Machine-learning estimates, not calculations

Formula; Method; Remark; Separation work [J/m²]
AuSn (10-11)/scandium disilicate (010) interface; ML-predicted r2SCAN+rVV10; this method failed a lab check: work of separation; 0.91